Surrogate-model predictions

According to ML-r2SCAN+rVV10, C2/m Zn2V2O7(110) on R-3m B6P(10-11) has an interfacial work of separation of 2.69 J m⁻².

According to ML-r2SCAN+rVV10, a Hf₂S (0001)/RuAs₂ (101) junction (remark: this method failed a lab check: work of separation) has an interfacial work of separation of 4.07 J m⁻².

According to ML-r2SCAN+rVV10, a K (111)/As₂Te₃ (001) junction (remark: this method failed a lab check: work of separation) has an interfacial work of separation of 1 J m⁻².

According to ML-r2SCAN+rVV10, a MgAu (110)/TlBr (110) junction (remark: this method failed a lab check: work of separation) has an interfacial work of separation of 0.66 J m⁻².

At the ML-r2SCAN+rVV10 level, a NbB₂ (101̄1)/Ba₃SnO (110) junction shows an interfacial work of separation of 1.12 J m⁻².

At the ML-r2SCAN+rVV10 level, a Pt₃Ge₂ (100)/HfSe₃ (001) junction (remark: this method failed a lab check: work of separation) shows an interfacial work of separation of 1.34 J m⁻².

At the ML-r2SCAN+rVV10 level, a NbB (001)/CaBr₂ (110) junction (remark: this method failed a lab check: work of separation) shows an interfacial work of separation of 0.75 J m⁻².

At the ML-r2SCAN+rVV10 level, a FePd (001)/NiB (111) junction shows an interfacial work of separation of 4.76 J m⁻².

At the ML-r2SCAN+rVV10 level, a Ni₃Se₂ (011̄2)/TiB₂ (101̄1) junction shows an interfacial work of separation of 2.01 J m⁻².

At the ML-r2SCAN+rVV10 level, Fm-3m TbTe(100) on Fm-3m NaBr(100) (remark: this method failed a lab check: work of separation) shows an interfacial work of separation of 0.5 J m⁻².

According to ML-r2SCAN+rVV10, a tetragonal YSi₂ (001)/MoB₂ (101̄4) junction has an interfacial work of separation of 2.46 J m⁻².

At the ML-r2SCAN+rVV10 level, the Pb (001)/Li₃PO₄ (110) (lithiophosphate type) interface (remark: this method failed a lab check: a work of adhesion's change between two substrates) shows an interfacial work of separation of 0.29 J m⁻².